Machine-learning estimates, not calculations

NbSi₂(101̄0) [P6₂22] grown on HfSe₃(001) [P2₁/m] / surrogate r2SCAN+rVV10 (remark: this method failed a lab check: work of separation) / ideal work of separation 1.36 J/m²
YH₂(111) [Fm3̄m] grown on OsSb₂(110) [Pnnm] / surrogate r2SCAN+rVV10 (remark: this method failed a lab check: work of separation) / ideal work of separation 1.45 J/m²
P21/c MoO2(010) on R-3m PdCoO2(01-15) / surrogate r2SCAN+rVV10 / ideal work of separation 1.58 J/m²
Co(0001) [P6₃/mmc] grown on HfSiS(001) [P4/nmm] / surrogate r2SCAN+rVV10 / ideal work of separation 1.69 J/m²
MoSi₂(101) [I4/mmm] grown on GaN(0001)B [P6₃mc] / surrogate r2SCAN+rVV10 (remark: this method failed a lab check: work of separation) / ideal work of separation 2.15 J/m²
P63/mmc Mg(10-10) on Pbcn V2C(010) / surrogate r2SCAN+rVV10 / ideal work of separation 2.71 J/m²
TiSi₂(111) [Fddd] grown on CsPbF₃(100) [Pm3̄m] / surrogate r2SCAN+rVV10 (remark: this method failed a lab check: work of separation) / ideal work of separation 0.66 J/m²
Pm-3m Cu3Au(100) on Pnma Sr3GeO(010) / surrogate r2SCAN+rVV10 (remark: this method failed a lab check: work of separation) / ideal work of separation 1.31 J/m²
Ba₂ZrO₄(001) [I4/mmm] grown on Ag₂SeO₄(001) [Fddd] / surrogate r2SCAN+rVV10 / ideal work of separation 0.83 J/m²
Ti₃InN(100) [Pm3̄m] grown on ThS₂(100) [Pnma] / surrogate r2SCAN+rVV10 (remark: this method failed a lab check: work of separation) / ideal work of separation 1.84 J/m²
YF₃(010) [Pnma] grown on SrN₂O₆(110) [Pa3̄] / surrogate r2SCAN+rVV10 / ideal work of separation 0.44 J/m²
MnAs(101̄0) [P6₃/mmc] grown on ScGe₂(010) [Cmcm] / surrogate r2SCAN+rVV10 / ideal work of separation 1.77 J/m²
Ir(111) [Fm3̄m] grown on BaS₃(100) [P4̄2₁m] / surrogate r2SCAN+rVV10 (remark: this method failed a lab check: work of separation) / ideal work of separation 2.18 J/m²
NiAl(110) on top of RuO₂(100) / surrogate r2SCAN+rVV10 (remark: this method has passed no lab check, and failed one on pairs that react) / ideal work of separation 2.86 J/m²
Ga(010) on top of Mo₂N(100) / surrogate r2SCAN+rVV10 (remark: this method has passed no lab check, and failed one on pairs that react) / ideal work of separation 2.71 J/m²
IrSi(010) [Pnma] grown on Ta₂Si(101) [I4/mcm] / surrogate r2SCAN+rVV10 / ideal work of separation 4.15 J/m²
Ag(001) on top of MgTiO₃(0001) / surrogate r2SCAN+rVV10 (remark: this method failed a lab check: a work of adhesion's change between two substrates) / ideal work of separation 0.73 J/m²
P63/mmc Tm(10-11) on Pm-3m TiRu(100) / surrogate r2SCAN+rVV10 / ideal work of separation 4.13 J/m²
TaMoN(001) [P4/nmm] grown on MoS₂(0001) [P6₃/mmc] / surrogate r2SCAN+rVV10 (remark: this method failed a lab check: work of separation) / ideal work of separation 0.9 J/m²
Cu(100) [Fm3̄m] grown on ZnSnAs₂(100) [I4̄2d] / surrogate r2SCAN+rVV10 (remark: this method failed a lab check: work of separation) / ideal work of separation 1.92 J/m²
Nb(100) [Im3̄m] grown on LaRh₂(110) [Fd3̄m] / surrogate r2SCAN+rVV10 / ideal work of separation 4.21 J/m²
TaNi₂(001) [I4/mmm] grown on Ti₅Si₃(101̄0) [P6₃/mcm] / surrogate r2SCAN+rVV10 / ideal work of separation 4.68 J/m²
LaRh(001) [Cmcm] grown on Pd₂B(101) [Pnnm] / surrogate r2SCAN+rVV10 / ideal work of separation 3.03 J/m²
TiN(001) on top of ReB₂(101̄0) / surrogate r2SCAN+rVV10 (remark: this method has passed no lab check, and failed one on pairs that react) / ideal work of separation 2.49 J/m²
P63/mcm Y5Si3(10-10) on P4/nmm LaCuOSe(100) / surrogate r2SCAN+rVV10 (remark: this method failed a lab check: work of separation) / ideal work of separation 1.8 J/m²
NiS(112̄0) [R3m] grown on Nb₃Se₄(112̄0) [P6₃/m] / surrogate r2SCAN+rVV10 / ideal work of separation 0.79 J/m²
Ag(111) [Fm3̄m] grown on GaAs(111)A [F4̄3m] / surrogate r2SCAN+rVV10 (remark: this method failed a lab check: work of separation) / ideal work of separation 1.24 J/m²
Zr₅Te₆(101̄0) [P3̄m1] grown on SrZn₂P₂(0001) [P3̄m1] / surrogate r2SCAN+rVV10 (remark: this method failed a lab check: work of separation) / ideal work of separation 0.64 J/m²
NaTlO₂(101̄4) [R3̄m] grown on AgScO₂(011̄2) [R3̄m] / surrogate r2SCAN+rVV10 / ideal work of separation 1.33 J/m²
P63/mmc Nd(0001) on Pm-3m RuAl(110) / surrogate r2SCAN+rVV10 / ideal work of separation 3.41 J/m²
Fm-3m LaSb(100) on Fd-3m YPt2(111) / surrogate r2SCAN+rVV10 / ideal work of separation 2.02 J/m²
NbAs₂(001) [C2/m] grown on Ca₂ZnN₂(001) [I4/mmm] / surrogate r2SCAN+rVV10 (remark: this method failed a lab check: work of separation) / ideal work of separation 1.51 J/m²